Values estimated by a neural network (not calculations):

crystal, space group, method, remark, result
C10H7BrN2, "P21/c, monoclinic", ML-r2SCAN+rVV10, -, electron effective mass 5.4 electron masses
Sr0.5Ca0.5Hf0.5Sn0.5O3/LaGaxSc1−xO3 (x = 0.25) heterojunction on SrTiO3(001), -, an ML model of a dielectric-dependent hybrid+SOC, this method failed a lab check, electron barrier from the first layer into the second 0.23 eV